Surrogate-model predictions

With ML-estimated HSE06, we obtain for the nearest-neighbour configuration of one S atom in place of a host O atom and Na at a site normally held by In in bixbyite In2O3 a binding energy (positive if they attract) (Fermi level at the conduction band's bottom) of 0.55 eV.
With estimated HSE06, we obtain for Sc on Al's site next to Y on Al's site in wurtzite AlN (P63mc) (remark: shallow levels aren't counted) a charge transition level (+1/0) below the conduction band minimum of 5.43 eV.
Calculations on substitutional Cl on the N site in the first coordination shell of W at a site normally held by Si in sinoite (Si2N2O) with estimated HSE06 (remark: shallow levels aren't counted) yield a thermodynamic +2/+1 level above the valence band of 3.09 eV.
Calculations on Al on Ga's site next to Re on Ga's site in crystalline InGaZnO4, with Ga and Zn ordered in rows with ML-predicted HSE06 (remark: shallow levels aren't counted) yield a (+1/0) level measured from the valence band maximum of 2.9 eV.
With ML-estimated HSE06, we obtain for the nearest-neighbour pair of P on the O sublattice and Nb occupying one Mg site in rock-salt MgO (remark: shallow levels aren't counted) a distance of the +3/+2 level below the conduction band of 5.32 eV.
With estimated HSE06, we obtain for a complex of Sn substituting for Hf and a Te atom occupying an O site in m-HfO2 a binding energy for Sn_Hf(0) + Te_O(0) → Sn_Hf–Te_O(0) of 0.78 eV.
Calculations on a complex of Y in place of one Al atom and an extra, interstitial Li atom in rhombohedral LaAlO3 with ML-HSE06 (remark: shallow levels aren't counted) yield a thermodynamic +2/+1 level above the valence band of 0.21 eV.
Calculations on a Pt atom occupying a Si lattice site complexed with a vanadium atom occupying a Si lattice site in zinc-blende carborundum with ML-estimated HSE06 (remark: shallow levels aren't counted) yield a charge-state transition level (+/0) referenced to the VBM of 0.66 eV.
Calculations on a vacancy left by a missing Ca atom with I occupying one F site as its nearest neighbour in fluorite CaF2 with ML-predicted HSE06 yield a binding energy of the +2 complex of 5.08 eV.
Calculations on a complex of a vanadium substitutional and interstitial lithium in Si with ML-predicted HSE yield an E$_{b}$ for Fermi energy at mid-gap (positive if bound) of 0.33 eV.
Calculations on mobile interstitial S with charge +2 in YOF (rhombohedral) with ML-predicted r2SCAN yield an energy barrier for diffusion (excluding formation) of 1.43 eV.
Calculations on O on N's site next to Sb on Ga's site in hexagonal GaN with ML-HSE06 yield a binding energy of the neutral pair of 0.54 eV.
Calculations on a single Li interstitial paired with substitutional Bi on the Ge site at nearest-neighbour distance in diamond-cubic Ge (Fd-3m) with surrogate HSE06 yield a fixed-charge binding energy (q = +2) of -0.28 eV.
With ML-HSE06, we obtain for Na on Si's site next to P on Si's site in β-Si3N4 (remark: shallow levels aren't counted) a ε(+1/0) above the valence band maximum of 0.57 eV.
With ML-predicted HSE06, we obtain for the complex formed by a Ta substitutional on Zr and an interstitial vanadium atom in monoclinic zirconium oxide (P2₁/c, monoclinic) an E_b (> 0 is attractive) for n-type limit, E_F = E_c of 0.58 eV.
Calculations on mobile interstitial Sn, q = +1 in GaSb (zinc-blende) with surrogate r2SCAN yield a migration energy of 1 eV.
Calculations on a complex of substitutional Re on the Zn sublattice and Ti at a Zn site in zinc-blende ZnTe with estimated HSE06 (remark: shallow levels aren't counted) yield a ε(+3/+2) above the valence band maximum of 0.08 eV.
With ML-estimated HSE06, we obtain for Re_int in the +1 charge state in MoS2 (P63/mmc) (bulk 2H) a hopping barrier for long-range diffusion of 1.53 eV.
Calculations on Nb migration by the interstitial mechanism in SnO (P4/nmm) (tetragonal, charge +2) with surrogate r2SCAN yield a migration enthalpy of 1.17 eV.
Calculations on O on Y's site next to Zn on Y's site in C-type Y2O3 with ML-estimated HSE06 yield a binding energy (positive if they attract) (O_Y(+1) + Zn_Y(0) → O_Y–Zn_Y(+1)) of 1.11 eV.
With surrogate HSE06, we obtain for the As_O-F_O complex in beta-Ga2O3 (C2/m) (remark: shallow levels aren't counted) a thermodynamic +1/0 level above the valence band of 2.15 eV.
With ML-predicted HSE06, we obtain for a single Hf vacancy immediately neighbouring the Na_Zr substitutional defect in HfZrO4 (Pc) (an ordered alloy) a binding energy (positive if they attract) (Na_Zr(-3) + v_Hf(0) → Na_Zr–v_Hf(-3)) of 1.04 eV.
With ML-estimated HSE06, we obtain for the first-neighbour pair formed by substitutional Ge on the B site and the Sb_B substitutional defect in BN (F-43m) (remark: shallow levels aren't counted) a transition level below conduction band (+1/0) of 1 eV.
With ML-predicted HSE06, we obtain for Be replacing a Cu atom next to Sn replacing a Cu atom in cuprite Cu2O (remark: shallow levels aren't counted) a +1/0 level relative to the VBM of 1.18 eV.
Calculations on Sn on the Si site beside an I_O substitution in quartz (SiO2) (P3221) with ML-estimated HSE06 yield a pair binding energy at total charge 0 of 1.93 eV.
With ML-estimated HSE06, we obtain for the Cl_Se-Hf_W pair in bulk 2H-WSe2 a pair binding energy (Cl_Se(+1) + Hf_W(-2) → Cl_Se–Hf_W(-1)) of 1.39 eV.
Calculations on La(Nb) diffusing via V(Nb) in bcc Nb with ML-r2SCAN yield an energy barrier for diffusion (excluding formation) of 1.31 eV.
Calculations on the V_O defect and the W-on-Hf substitution side by side in HfSiO4 (I41/amd) with ML-predicted HSE06 (remark: shallow levels aren't counted) yield a transition level for -3/-4 relative to the VBM of 6.72 eV.
Calculations on substitutional F on the O site as a nearest neighbour of one Ni atom in an interstitial position in quartz-type GeO2 with surrogate HSE06 yield a fixed-charge binding energy for F_O(+1) + Ni_i(0) → F_O–Ni_i(+1) of 0.57 eV.
Calculations on a complex of Se in place of one P atom and a missing P atom in zinc-blende GaP with estimated HSE06 (remark: shallow levels aren't counted) yield a +2/0 level relative to the VBM of 0.79 eV.
Calculations on the P_O-V_Sc complex in bixbyite Sc2O3 with ML-estimated HSE06 (remark: shallow levels aren't counted) yield a E_C − ε(0/-2) of 2.08 eV.
With ML-r2SCAN, we obtain for the interstitial Hf atom, q = +4 in zircon, ZrSiO4 a migration barrier of 1.07 eV.